# Surrogate-model predictions for materials that may not exist

Within ML-r2SCAN and r2SCAN+rVV10, TeZrSeO5 (No. 6) is found to have an electronic contribution to the dielectric constant of 4.16. O diffusion via vacancies in Ra3As2O8 (No. 164) (ion charge: -2, path: the easiest) was studied in ML-r2SCAN on a learned potential's paths, where its migration barrier Em equals 0.44 eV. Within ML-r²SCAN, amorphous La0.76Al0.15Si0.09O1.54 (remark: a learned potential made the glass) is found to have an estimated gap with tail states of 4.00 eV. Within ML-r²SCAN, a MoW3S8(10-12) slab (No. 187) is found to have a valence band maximum below the vacuum level of 5.21 eV.